This document contains no calculations or measurements, only machine-learned estimates of what each named method would give. Some random noise has been added.

For the interfacial work of separation (both surfaces relaxed, impurity retained by the one that binds it more strongly) of the Mg(0001)/TiN(001) (rock salt structure) interface after the addition of an amount of Cl equivalent to 1.22 ML (remark: not checked against measurements), surrogate r2SCAN yields 0.39 J/m².
Property: work of separation after relaxation; system: the Ag(001)-on-tugarinovite-type WO2(111) interface carrying 4.6 B atoms per square nanometre (remark: this method has passed no lab check, and failed one on pairs that react); surrogate r2SCAN+rVV10 value: 1.5 J/m2.
For a layer of Ni(111) on a substrate of ZrSiO4(101) (zircon structure) with 0.09 ML of H sandwiched between them (remark: this method failed a lab check: a work of adhesion's change between two substrates), surrogate r2SCAN+rVV10 gives the relaxed separation energy per unit area as 1.45 J/m².
Our surrogate r2SCAN estimate of the relaxed work of separation (impurity left on the energetically preferred surface) for the V(110)/TiO2(100) (rutile structure) junction incorporating Cl at 11.1 atoms per nm² (remark: not checked against measurements) is 0.4 J/m².
The relaxed work of adhesion for an interface holding Zr at an areal density of 8.9 nm^-2 between Ag(111) and HfO2(101) (tetragonal zirconia structure) (remark: this method failed a lab check: a work of adhesion's change between two substrates), according to surrogate r2SCAN+rVV10, is 3.0 J/m².
For an overlayer of Cu(111) on β-gallia-type Ga2O3(100) with P at a coverage of 0.10 ML at the buried interface (remark: this method failed a lab check: a work of adhesion's change between two substrates), the relaxed film-substrate work of separation at the surrogate r2SCAN+rVV10 level of theory is about 0.51 J/m².
In the case of the In(101)/caesium chloride-type RuSi(110) junction incorporating an amount of C equivalent to 1.09 ML (remark: this method has passed no lab check, and failed one on pairs that react), the impurity-modified work of separation from surrogate r2SCAN+rVV10 is 1.25 J/m².
The relaxed work of separation (impurity left on the energetically preferred surface) for Cu(111) deposited over O at a dose of 1.3e15 cm^-2 on RuO2(110) (rutile structure) (remark: not checked against measurements), according to surrogate r2SCAN, is about 1.7 J/m².
For a layer of Ag(111) on a substrate of IrO2(100) (rutile structure) with 4.2e14 B atoms per square centimetre sandwiched between them (remark: not checked against measurements), we find the surrogate r2SCAN film-substrate work of separation (including relaxation, with the impurity remaining on the surface where it is more stable) to be about 0.03 J/m2.
In surrogate r2SCAN+rVV10, the work of separation associated with the interface between Sb(0001) and C54-type TiSi2(111) containing 8.9 Cr atoms per square nanometre (remark: this method has passed no lab check, and failed one on pairs that react) is 2.1 J/m².
For Cu(111) bonded to TiN(110) (rock salt structure) with 9.5 C atoms per square nanometre in between (remark: this method has passed no lab check, and failed one on pairs that react), the work of separation (relaxed, with the impurity staying on whichever surface gives the lower energy) expected from surrogate r2SCAN+rVV10 is 2.29 J/m².
With exchange and correlation described by surrogate r2SCAN, the work of separation (relaxed, with the impurity staying on whichever surface gives the lower energy) for W-ended tungsten carbide-type WC(0001) coated with Sr(111), with Ti at an areal density of 8.5 nm^-2 at the boundary (remark: not checked against measurements) is about 1.3 J/m2.
Going by surrogate r2SCAN, the separation energy per unit area (after relaxation, impurity kept on the side that minimizes the energy) for In(101) deposited over N at a coverage of 0.43 ML on Hf-ended orthorhombic perovskite-type SrHfO3(101) (remark: not checked against measurements) should be 1.17 J/m².
In the case of the Cu3Au(111)/VB(101) (CrB structure) interface with N at a dose of 1.2e15 cm^-2 (remark: this method has passed no lab check, and failed one on pairs that react), the work of separation from surrogate r2SCAN+rVV10 is 1.47 J/m2.
Surrogate r2SCAN predicts the relaxed work of separation for CrB-type YSi(010) coated with Sr(001), with 2.7e14 atoms/cm² of O at the boundary (remark: not checked against measurements) to be 0.9 J/m².
For the interface between Rh(111) and IrO2(110) (rutile structure) containing an amount of P equivalent to 2/3 ML (remark: not checked against measurements), the surrogate r2SCAN interfacial work of separation (both surfaces relaxed, impurity retained by the one that binds it more strongly) is 1.8 J/m2.
